Neural-network predictions for known or invented materials (not simulated directly)

ML-r2SCAN meta-GGA predicts that LaScBi2B4O12 [C2] has a B0 of 113 GPa.

ML-r²SCAN with HSE06 band edges predicts that a Ti_N center in triclinic CaN₈O₄P₆S₂Sr₂ [P1, No. 1] (in the growth that favours it most) (remark: further charges may be stable) has a defect formation enthalpy with the Fermi energy at midgap of 4.29 eV.

an ML model of a dielectric-dependent hybrid+SOC predicts that β-(In₀.₁₂₅Ga₀.₈₇₅)₂O₃/β-(Al₀.₆₂₅Ga₀.₃₇₅)₂O₃ on a (010) β-Al₁.₅Ga₀.₅O₃ substrate (remark: this method failed a lab check) has a barrier height for holes going from β-In₀.₂₅Ga₁.₇₅O₃ to β-Al₁.₂₅Ga₀.₇₅O₃ of 0.12 eV.

ML-r2SCAN meta-GGA gives Ba2Ga7Cd [P-4m2] a B0 of 52 GPa.

ML-DD-r²SCANH with spin-orbit coupling predicts that monoclinic Rb₂ScSe₃SnTe₂ [C2/c, No. 15] has a predicted band gap of 1.37 eV.

ML-r²SCAN+U predicts that tetragonal Fe₃O₈ScSr₂ [P4/mmm, No. 123] has an effective mass of holes of 0.77 m_0.

ML-HSE06 hybrid DFT predicts that Cl on O's site in Sr2GeO4 [P21/c] (remark: further charges may be stable) has an ε(+/0) − Ev of 4.27 eV.

ML-HSE06 hybrid DFT predicts that a Ga_Mg center in monoclinic Ca₂Li₄MgN₆Si₂ [C2/m, No. 12] (remark: further charges may be stable) has an ε(+/0) − Ev of 3.20 eV.

ML-r2SCAN meta-GGA predicts that the (114) surface of CaAg2Ga5 [Immm] has an E_surf of 0.68 J m⁻².

ML-HSE06 on a learned potential's paths gives aluminum diffusion via vacancies in monoclinic Al₃Fe₃O₁₂Y₂ [C2, No. 5] (ion charge: 3, path: the easiest) a migration energy barrier of 1.80 eV.

an ML model of the study of adsorption in HSE06+D4 (starting from r²SCAN+rVV10's structures) gives the (22-1) surface of Tl2S3 [C2/c] an E_ads(O) from HSE06+D4 of 1.66 eV.

ML-r2SCAN meta-GGA predicts that amorphous Ni–Zr–B (75 at.% Ni, 8 at.% Zr and 17 at.% B) (remark: a learned potential made the glass) has a mass per unit volume of 8.37 g/cm³.

ML-r²SCAN+rVV10 gives the Pmc2₁ AlInN₂(110) [wurtzite (10-10)]/Pm3̄m ZrIr₃(111) interface (remark: this method failed a lab check) an ideal work of separation (W_sep) of 3.24 J m⁻².

ML-r²SCAN+rVV10 with HSE06 band edges gives P-3m1 HfSe2(0001) on C2/c SnNb2O6(001) a barrier height for holes going from HfSe₂ to SnNb₂O₆ of 0.91 eV.

ML-r2SCAN meta-GGA gives monoclinic Al₂O₆Sr₂Zn [C2/m, No. 12] an ε∞ of 3.25.

ML-r2SCAN meta-GGA gives BiVO4 [P2/c] an optical dielectric constant calculated with r2SCAN of 6.89.

ML-BEEF-vdW, on RPBE's structures predicts that orthorhombic HgSiTe₁₈Zn₁₇(010) surface [Pmn2₁, No. 31] has a ΔE_ads of H* (DFT, BEEF-vdW) of 0.43 eV.

ML-r²SCAN with hybrid band edges gives Ga₀.₈Hf₀.₂O₁.₆/ML WS₂ (remark: a learned potential made the glass; this method failed a lab check) a conduction band offset (CBO, barrier for electrons) of 0.24 eV.

ML-r2SCAN meta-GGA gives Co₃Fe on SiO₂ (remark: a learned potential made the glass; this method failed a lab check) an eWF of 4.21 eV.

ML-r2SCAN meta-GGA gives Sc₃Pb on HfO₂ (remark: a learned potential made the glass; this method failed a lab check) an eWF of 3.31 eV.

ML-r2SCAN meta-GGA predicts that NbFe7Co24 [Pm-3m] has a plasma frequency ωp of 4.48 eV.

ML-HSE06+SOC gives InGaAs (In fraction 0.625)/In₀.₅Al₀.₅As₀.₄₃₇₅Sb₀.₅₆₂₅ on a (001) GaAs₀.₃₁₂₅Sb₀.₆₈₇₅ substrate (remark: this method failed a lab check) a barrier height for electrons going from In₀.₆₂₅Ga₀.₃₇₅As to In₀.₅Al₀.₅As₀.₄₃₇₅Sb₀.₅₆₂₅ of 0.90 eV.

ML-r²SCAN+rVV10 gives SbTe₂ (2L) (remark: this method failed a lab check) a work of adhesion (Wad) of 0.362 J m⁻².

an ML model of a dielectric-dependent hybrid+SOC predicts that SrSnO3/LaSc0.75Lu0.25O3 on LaScO3(001) (remark: this method failed a lab check) has a barrier height for electrons going from SrSnO₃ to LaSc₀.₇₅Lu₀.₂₅O₃ of 2.79 eV.